Approximate values from a learned model (not simulated directly)

ML-r2SCAN+rVV10 gives La6Co2Pd in P-31m a plasma frequency of 2.88 eV.
ML-DFT (r2SCAN) gives Sc6RhSn2 in P-62m a plasma frequency of 2.38 eV.